MgAs₄ (P4₁2₁2, no. 92), selenium substituting for arsenic (Se_As)
functional: ML-r²SCAN with HSE06 band edges
remark: further charges may be stable
(+/0) CTL above the VBM: 1.09 eV

RuPS (P21/c), Br on S's site
functional: ML-DFT-HSE06
remark: further charges may be stable
(+/0) CTL above the VBM: 0.66 eV

SrBiCuS3 (Cmcm), S on Cu's site
functional: ML-DD-RSH-CAM
remark: further charges may be stable
(+/0) CTL above the VBM: 0.86 eV

Rh2O3 (R-3c), Gd on Rh's site
functional: ML-r²SCAN with HSE06 band edges
remark: further charges may be stable; 4f levels left out
(+/0) CTL above the VBM: 0.24 eV

Cu₂HgIn₂O₅ (Cm, no. 8), hydrogen interstitial (Hᵢ)
functional: ML-r²SCAN with HSE06 band edges
remark: further charges may be stable
(+/0) CTL above the VBM: 0.82 eV

Ca₅Ga₂Sb₆ (Pbam, no. 55), tellurium substituting for antimony (Te_Sb)
functional: ML-r²SCAN+rVV10 with HSE06 band edges
remark: further charges may be stable
(+/0) CTL above the VBM: 0.35 eV

BaZn₂Si₂O₇ (Cmcm, no. 63), aluminum substituting for zinc (Al_Zn)
functional: ML-DFT-HSE06
remark: further charges may be stable
(+/0) CTL above the VBM: 5.13 eV

InAlTe₃ (Cc, no. 9), cerium substituting for indium (Ce_In)
functional: ML-DFT-HSE06
remark: further charges may be stable
(+/0) CTL above the VBM: 0.04 eV

Dy₂Zr₂O₇ pyrochlore, technetium substituting for zirconium (Tc_Zr)
functional: ML-r²SCAN with HSE06 band edges
remark: further charges may be stable; 4f levels left out
(+/0) CTL above the VBM: 2.28 eV

Hg₂SnS₄ (I4̄2m, no. 121), chlorine substituting for sulfur (Cl_S)
functional: ML-r²SCAN with HSE06 band edges
remark: further charges may be stable
(+/0) CTL above the VBM: 1.58 eV

Ca₂Ge (Fm3̄m, no. 225), germanium vacancy (V_Ge)
functional: ML-DFT-HSE06
remark: further charges may be stable
(+/0) CTL above the VBM: 0.95 eV

MgHgZn₂S₄ (I4̄, no. 82), antisite sulfur on the zinc sublattice (S_Zn)
functional: ML-DFT-HSE06
remark: further charges may be stable
(+/0) CTL above the VBM: 0.85 eV

BaAl₂O(BO₃)₂ (R32, no. 155), bismuth substituting for boron (Bi_B)
functional: ML-DFT-HSE06
remark: further charges may be stable
(+/0) CTL above the VBM: 1.83 eV

Ca8Mn2Be2AlP9 (R3m), Se on P's site
functional: ML-DD-RSH-CAM
remark: further charges may be stable
(+/0) CTL above the VBM: 1.32 eV

H₆PtC₉S₂N₄ (C2/m, no. 12), phosphorus substituting for carbon (P_C)
functional: ML-DFT-HSE06
remark: further charges may be stable
(+/0) CTL above the VBM: 1.11 eV

KAgO (I4/mmm, no. 139), oxygen vacancy (V_O)
functional: ML-DFT-HSE06
remark: further charges may be stable
(+/0) CTL above the VBM: 0.64 eV

SrO (Fm-3m), C on O's site
functional: ML-DD-RSH-CAM
remark: further charges may be stable
(+/0) CTL above the VBM: 3.28 eV

CaZn(CS₃)₂ (R3̄, no. 148), aluminum substituting for zinc (Al_Zn)
functional: ML-DFT-HSE06
remark: further charges may be stable
(+/0) CTL above the VBM: 2.28 eV

Sr₂SnBiP (P2₁/m, no. 11), phosphorus vacancy (V_P)
functional: ML-DFT-HSE06
remark: further charges may be stable
(+/0) CTL above the VBM: 0.66 eV

Ga₃AcO₆ (P1̄, no. 2), strontium substituting for gallium (Sr_Ga)
functional: ML-r²SCAN with HSE06 band edges
remark: further charges may be stable
(+/0) CTL above the VBM: 0.88 eV

TiZr₃O₈ (P1, no. 1), niobium substituting for zirconium (Nb_Zr)
functional: ML-r²SCAN with HSE06 band edges
remark: further charges may be stable
(+/0) CTL above the VBM: 3.80 eV

BaCa₂O₃ (Immm, no. 71), carbon substituting for oxygen (C_O)
functional: ML-DFT-HSE06
remark: further charges may be stable
(+/0) CTL above the VBM: 1.96 eV

Ca₂HfO₄ (Pnma, no. 62), hafnium self-interstitial (Hfᵢ)
functional: ML-DD-RSH-CAM
remark: further charges may be stable
(+/0) CTL above the VBM: 6.48 eV